Estimates, from a fitted model

# ML-estimated lattice constant a [Å]; ML-estimated rigidity [GPa]; ML-estimated volume per atom [Å³]; ML-estimated volume modulus [GPa]; ML-estimated total thermal conductivity [W/mK]
barium aluminum hydride (BaAl2H2) (P-3m1): 4.465 35.2 18.54 37.8 4.49
neodymium cobalt nickel arsenide (NdCo1.6929Ni0.0171As2) (I4/mmm): 4.021 55 16.97 85 9.3
samarium nickel hafnium sulfide (Sm6NiHf2S14) (P6_3): 9.58 37.4 21.2 73 0.91
magnesium iron oxide (Mg0.12Fe0.88O) (Fm-3m): 5.091 56 10.21 161 4.26
YScRu4 (Fd-3m): 6.50 47.7 16.94 184 14.0
barium manganese germanide (Ba4Mn8Ge15) (Pm-3n): 7.19 37.0 20.4 62 2.23
MoZnRu intermetallic (P6_3/mmc): 3.397 98 14.36 220 31.7
calcium iron telluride (CaFe2Te2) (I4/mmm): 4.183 18.4 22.7 42.9 2.30
K3FeO (P63/mmc): 5.605 7.4 32.0 18.0 2.25
KSiF6 (R-3): 7.18 10.4 13.56 15.2 3.29
MgPrAsO (P4/nmm): 4.138 48.5 19.47 81 4.07
Rb3GdCl6 (R-3): 10.00 8.0 34.3 17.2 0.98
Ir0.7MnPt0.3Sn intermetallic (F-43m): 6.43 38.1 19.16 124 10.1
TiGeP2O9 (P4/ncc): 8.54 40.1 12.96 35.3 3.62
Y3Te7AgSi (P6_3): 10.47 23.3 28.9 44.8 0.70
YB2Si2 (I4/mmm): 3.809 80 13.60 131 44.5
Mg4Sb6SN12 (I-43m): 8.12 47.8 15.70 97 8.2
aluminum gallium fluoride (Al0.06Ga0.94F3) (P321): 5.140 44.8 11.64 32.8 6.8
rubidium scandium telluride (RbScTe2) (R-3m): 4.282 19.4 33.5 31.6 1.55
lanthanum cerium carbide (La0.98Ce0.02C2) (I4/mmm): 4.016 36.2 17.05 75 19.7
Na0.15Cu2.85Pd0.989N (Pm-3m): 5.164 47.9 12.13 146 1.93
CuTeMg (F-43m): 5.878 28.7 21.3 51 2.72
H2SiO2F (Fm-3m): 7.11 11.2 11.71 15.3 3.15
aluminum titanium copper nitride (Al0.3Ti2Cu0.7N) (P6_3/mmc): 3.924 98 12.50 177 11.8
Mn0.14Sn0.0134Pb0.6566Bi2.2Te4 (R-3m): 4.361 19.1 33.0 36.6 1.02
Dy0.99Ho0.01ClO (P4/nmm): 3.952 43.0 16.83 87 3.28
barium gallium germanide (Ba8Ga16Ge30) (I-43m): 11.04 28.4 23.3 55 6.6
KDyO2 (R-3m): 3.468 54 16.13 86 5.1
iron gallium oxide (Fe0.53Ga1.47O3) (R-3c): 5.182 92 9.97 220 7.9
Co3Sn2S1.82O0.18 (R-3m): 5.509 56 15.36 109 2.26
Li2Bi intermetallic (P-62c): 6.174 17.1 21.0 29.9 13.3
MoCo2 intermetallic (Fd-3m): 6.031 108 12.22 245 18.6